Q: What does ML-r²SCAN give for a Ca contact to Cd₂SeTe (110)?
A: The interfacial energy σ is -4.23 J/m2.

Q: What does ML-r²SCAN give for a PtSb contact to InGaP₂ (110)?
A: The interfacial energy σ is 0.48 J/m2.

Q: What does ML-r²SCAN give for an Er₅Si₃ contact to Si (111), with Pt segregation?
A: The interfacial energy σ is -0.24 J/m2.

Task: estimate the ML-r²SCAN result for an ErS contact to AlGaSb₂ (001).
Answer: interfacial energy σ 0.27 J/m2